barium monosilicide on top of c-BN(001) / ML-r2SCAN with HSE06 band edges (remark: this method failed a lab check) / electron barrier: 2.89 eV
monoclinic Zr10Nb2In2FeHg4 (Cm), (11-2) facet / ML-r2SCAN / work function: 3.98 eV
Ge6Rh5Cu (P-4m2) / ML-r2SCAN / formation energy: -0.39 eV/atom
trigonal RuSi4 (P-3m1), (0001) facet / an ML model of the study of adsorption in HSE06 (starting from r2SCAN's structures) / adsorption energy of S by HSE06: -0.47 eV
cadmium(0001) bonded to hafnium carbide (001) (rock salt type) / ML-r2SCAN+rVV10 (remark: this method failed a lab check) / work of separation: 1.33 J/m²
triclinic CsI2Cl5 (P-1) / ML-r2SCAN+rVV10 / hole mass: 2.74 m_e
sodium iodide (100) [Fm-3m] on a copper gallium diselenide (110) [I-42d] substrate / ML-r2SCAN+rVV10 (remark: this method failed a lab check) / work of separation: 0.22 J/m²
triclinic C36H30Br2MnO2P2 (P1) / ML-r2SCAN+rVV10 / shear modulus: 4.88 GPa
Pt2Fe3As(PO4)6 (R3) / ML-r2SCAN+U / shear modulus: 55 GPa
Ca0.68Zr0.25Mg0.07 metallic glass / ML-r2SCAN (remark: a learned potential made the glass; the modulus is about 15% above a fully relaxed glass's) / Young's modulus: 21.6 GPa
orthorhombic GeRuS (Pmn2_1) / ML-r2SCAN / static dielectric constant: 28.5
SnSc5Al3 (P63/mcm) / ML-r2SCAN / shear modulus: 48.1 GPa